Approximate values from a learned model for possibly hypothetical materials (not first-principles results).

In2PaNbO8 in #65 was studied in ML-HSE06, where its optical permittivity ε_opt equals 4.48.
Within ML-r2SCAN, CsBaBiTeO6 in #129 is found to have an optical permittivity ε_opt of 4.73.
Within ML-r2SCAN, Ag2SrGeSe4 in I-4 is found to have an optical permittivity ε_opt of 7.30.
Li7Zr4N7 in P3m1 was studied in ML-HSE06, where its optical permittivity ε_opt equals 7.08.
Within ML-r2SCAN, Pb2IBrF2 in P4/nmm is found to have a clamped-ion permittivity ε_∞ computed with the r2SCAN functional of 5.10.
C7H7MgNO6 in C2/c was studied in ML-HSE06, where its optical permittivity ε_opt equals 2.62.
K4Zn3SnF12 in #2 was studied in ML-HSE06, where its optical permittivity ε_opt equals 2.40.
Within ML-HSE06, SHfTe in #198 is found to have an optical permittivity ε_opt of 10.9.
Sc2HfO4F2 in Pnma was studied in ML-HSE06, where its optical permittivity ε_opt equals 3.44.
CrGeF6·4H2O in P21/c was studied in ML-HSE06, where its optical permittivity ε_opt equals 2.08.
Within ML-HSE06, LiMn2O4 in Imma is found to have an optical permittivity ε_opt of 5.06.
Within ML-r2SCAN, Rb2SrBr4 in #55 is found to have a clamped-ion permittivity ε_∞ computed with the r2SCAN functional of 2.60.
Within ML-HSE06, Bi4Ni3S9 in #12 is found to have an optical permittivity ε_opt of 11.5.
ordered Cd0.25Zn0.75S in #31 was studied in ML-HSE06, where its optical permittivity ε_opt equals 5.15.
Li4Ta4SeO7 in #15 was studied in ML-HSE06, where its optical permittivity ε_opt equals 7.35.
MnGa14AlO24 in I-42m was studied in ML-HSE06, on the structure from r2SCAN+U, where its optical permittivity ε_opt equals 3.70.
Within ML-HSE06, CdTeO2F2 in #109 is found to have an optical permittivity ε_opt of 3.11.
BaBiSe2F in #129 was studied in ML-HSE06, where its optical permittivity ε_opt equals 12.1.
InF3 in #165 was studied in ML-HSE06, where its optical permittivity ε_opt equals 2.19.
Within ML-r2SCAN, BaZnTi2N4 in #71 is found to have a clamped-ion permittivity ε_∞ computed with the r2SCAN functional of 8.1.
Within ML-r2SCAN and r2SCAN+rVV10, Ca2ZnBiSb in Cmc21 is found to have an optical permittivity ε_opt of 12.7.
BiScIn2O6 in #146 was studied in ML-r2SCAN, where its optical permittivity ε_opt equals 5.09.
GaSiO3 in P-31m was studied in ML-r2SCAN, where its clamped-ion permittivity ε_∞ computed with the r2SCAN functional equals 3.30.
Within ML-r2SCAN, Gd2HfO5 in #62 is found to have an optical permittivity ε_opt of 4.15.